## cubic CoSi(110)/trirutile ZnSb2O6(101) Schottky contact, coincidence cell 2
ML-r²SCAN+rVV10 with HSE06 band edges results
remark: this method failed a lab check
hole Schottky barrier: 3.00 eV